Every entry in this file is a machine-learned estimate of what the listed functional would return, not a calculated or measured result. Some random noise has been added.

Within the surrogate HSE06 approximation, the complex binding energy (neutral defects, > 0 is attractive) for B<sub>In</sub>-Fe<sub>i</sub> in InP (indium monophosphide) takes the value 2.26 eV.
Surrogate r²SCAN | a substitutional In atom where Sb meets Si (100) (remark: an idealized interface) | minimum segregation energy (interface minus semiconductor interior, at the most favourable site) | -1.7 eV
Surrogate r²SCAN | an interface between Nb and Si (110) containing the Li_i defect (remark: an idealized interface) | segregation energy (energy change on moving the dopant from inside the semiconductor to its most stable interface site) | about -0.35 eV
Evaluating the best-site segregation energy for a single Na interstitial at the NbCr2/Si (111) interface (remark: an idealized interface) with surrogate r²SCAN gives about -1.8 eV.
If you need the complex binding energy for neutral pair from neutral constituents (energy released on pairing) for Cr on In's site next to interstitial Sc in zinc-blende InP (F-43m), surrogate HSE06 gives 1.1 eV.
For the interface segregation energy (referenced to the dopant inside the semiconductor, negative if the best interface site attracts it) for Bi on the Si sublattice at the junction of LaGa2 and Si (100) (remark: an idealized interface), the surrogate r²SCAN value is -1.4 eV.
Within surrogate HSE06, the interstitial-to-cluster binding energy for the defect in α-germanium made by adding the C interstitial to the vacancy-dopant cluster Mg3V (remark: all defects neutral) comes to 3.4 eV.
The predicted energy of segregation (dopant at the optimal interface site minus dopant in the semiconductor) for B on the Si sublattice in the interfacial region of Ag3Sn/Si (100) (remark: an idealized interface), using surrogate r²SCAN, is about -0.1 eV.
Within surrogate r²SCAN, the segregation energy (best interface site versus semiconductor bulk, negative values favour pile-up) for a single Al interstitial at the interface of a-La0.9Ga0.1O1.5 on SiGe (100) (remark: an idealized interface; a learned potential made the glass) comes to -4.1 eV.
We report the surrogate HSE06 pairing energy for neutral defects (energy released on pairing) for the B–W complex (B_i–W_i) in diamond-cubic Ge (Fd-3m, cubic) as about 1.9 eV.
Modelling the Ta (110)/wurtzite-type GaN (10-10) interface with P impurities at 1.1e15 cm⁻² (remark: not checked against measurements) with surrogate r²SCAN, one finds that the relaxed work of separation (cost per unit area of detaching the film, with the impurity on the more favourable face) is 0.5 J/m².
Surrogate HSE06 predicts the binding energy (positive if they attract) (between neutral defects) for B on Si's site next to Re on Si's site in 4H-SiC (P63mc) to be 1.49 eV.
For the C interstitial at the plane of contact between Re and Si (110) (remark: an idealized interface), we find the surrogate r²SCAN segregation energy per atom (most stable interface position minus a position inside the semiconductor) to be -1.9 eV.
Question: For a pair made of cobalt at a substitutional site and interstitial palladium in elemental silicon, what is the binding energy of the complex for neutral pair from neutral constituents (energy cost of separating the pair) in surrogate HSE06? Answer: 1.9 eV.
If you need the association energy for neutral defects (positive = bound) for a pair made of substitutional Ni and an interstitial Fe atom in diamond-cubic germanium (No. 227), surrogate HSE06 gives 1.7 eV.
